Machine-learning estimates, not calculations

Task: estimate the ML-estimated r²SCAN+rVV10 result for Fd-3m TiW(100) [bcc (100)] on P-3m1 Ag2F(10-10).
Answer: work of separation W_sep 3.45 J/m^2

Q: What does ML-estimated r²SCAN+rVV10 give for P21/m HfSe3(001) on I-4 Cu2ZnSnS4(100)?
A: The work of separation W_sep is 0.18 J/m^2.

Task: estimate the ML-estimated r²SCAN+rVV10 result for orthorhombic NiGe(001) deposited on orthorhombic Ni2Si(100).
Answer: work of separation W_sep 2.94 J/m^2

Task: estimate the ML-estimated r²SCAN+rVV10 result for Pm-3m LaPb3(111) on Fm-3m HfC(100).
Answer: work of separation W_sep 1.3 J/m^2